Rough figures, taken from calculations and perturbed at random

| Formula | Space group | System | Theory | Remark | Result |
|---|---|---|---|---|---|
| 4H-SiC | P63mc | Cl at a C site paired with an extra, interstitial H atom | approximate HSE06 | - | +1/0 level, VBM-referenced 2.53 eV |
| α-quartz SiO2 | - | Zr on Si's site next to interstitial H | approximate HSE06 | - | ε(+1/-1) referenced to the valence band edge 4.83 eV |
| silicon | - | Ga_Si-V_Si complex | approximate HSE06 | at or just beyond a band edge in HSE06 | ε(-1/-2) − E_V 1.45 eV |
| ferroelectric orthorhombic HfO2 | - | La on Hf's site next to a vacancy of O | approximate HSE06 | - | transition level for -1/-3 relative to the VBM 5.47 eV |
| wurtzite AlN | - | Si at a site normally held by Al and the N monovacancy side by side | approximate HSE06 | Si_Al–v_N(-4) may not be converged | (-3/-4) level measured from the valence band maximum 5.84 eV |
| wurtzite GaN | - | arsenic atom occupying a nitrogen site next to a N_i interstitial | approximate HSE06 | As_N–N_i(+3) has rearranged away from the named sites | transition level above valence band (+3/+1) 1.64 eV |
| HfZrO4 | Pc | Ga_Hf-Sc_Hf complex, an ordered alloy | approximate HSE06 | the host may rearrange around Ga_Hf–Sc_Hf(+1); a lower state of Ga_Hf–Sc_Hf(+1) may be missing; the host may rearrange around Ga_Hf–Sc_Hf(0) | +1/0 charge-state transition energy above the VBM 1.42 eV |
| hafnon, HfSiO4 | - | phosphorus replacing a silicon atom paired with a Si_Hf substitution | approximate HSE06 | P_Si–Si_Hf(-4) may not be converged; the host may rearrange around P_Si–Si_Hf(-4) | position of the -1/-4 level above the VBM 5.53 eV |